Machine-learning estimates, not calculations

Crystal	Symmetry	Case	Functional	Remark	Result
corundum (Al2O3)	-	nearest-neighbour configuration of substitutional C on the O site and the Be-on-Al substitution	ML-predicted HSE06	shallow levels aren't counted	ε(+3/+2) above the valence band maximum 2.6 eV
beta-Ga2O3	C2/m	Na on Ga's site next to Nb on Ga's site	ML-HSE06	shallow levels aren't counted	transition level above valence band (+1/0) 0.75 eV